Surrogate-model predictions

InPS$_{4}$(100) deposited on SiS$_{2}$(100)
functional: ML-estimated r2SCAN+rVV10
work of separation: 0.3 J/m²

cubic CdS(100) deposited on Ba$_{2}$MgWO$_{6}$(100)
functional: ML-estimated r2SCAN+rVV10
work of separation: 1.2 J/m²